Co₂FeNiIr₂Al₂ in P4̄m2, No. 115 by ML-r²SCAN => unscreened plasma frequency 4.99 eV
Ta4InC3 in P63/mmc by ML-r²SCAN => unscreened plasma frequency 3.73 eV
RhYb4Ga3 in I4/mcm by ML-r²SCAN, from the Fermi surface => average plasma frequency ωp 2.03 eV
V2Pt3Ir3 in Amm2 by ML-r²SCAN => unscreened plasma frequency 3.75 eV
Zr₁₀Ge₆Bi₆B₃W₁₀ in C2, No. 5 by ML-r²SCAN => unscreened plasma frequency 1.87 eV
ScRh12Ta3 in Cmc21 by ML-r²SCAN => unscreened plasma frequency 4.21 eV
Cu₆MoO₈Cl in P4/mnc, No. 128 by ML-r²SCAN => unscreened plasma frequency 0.59 eV
La₃Pd₄In₂ in P3̄m1, No. 164 by ML-r²SCAN => unscreened plasma frequency 3.04 eV